LiCdAgSnSe4 (space group P-42m) by ML-r2SCAN and HSE06 -> electronic permittivity 6.27